Estimates for ideal, clean interfaces

Within surrogate r2SCAN+rVV10, Fd-3m ZrW2(110) on Fm-3m BaS(100) (remark: this method failed a lab check: work of separation) is found to have an ideal work of separation of 1.7 J/m^2.

Within surrogate r2SCAN+rVV10, monoclinic BaTi2O5(10-1)/cubic SiGe(110) is found to have an ideal work of separation of 1.4 J/m^2.

R-3m MoB2(10-14) on Im-3m W(100) was studied in surrogate r2SCAN+rVV10, where its ideal work of separation equals 4.7 J/m^2.

cubic SrPd2(111)/trigonal CaMg2Sb2(0001) was studied in surrogate r2SCAN+rVV10 (remark: this method failed a lab check: work of separation), where its ideal work of separation equals 1.4 J/m^2.

Within surrogate r2SCAN+rVV10, Pm-3m ZrIr3(100) on P63/mmc TiSe(10-10) is found to have an ideal work of separation of 3.5 J/m^2.

Within surrogate r2SCAN+rVV10, P63/mmc Be(0001) on Fm-3m ThN(100) is found to have an ideal work of separation of 2.3 J/m^2.

Within surrogate r2SCAN+rVV10, P3121 Se(10-10) on Cmce P(010) is found to have an ideal work of separation of 0.3 J/m^2.

tetragonal SnO(001)/orthorhombic GeSe(100) was studied in surrogate r2SCAN+rVV10, where its ideal work of separation equals 0.3 J/m^2.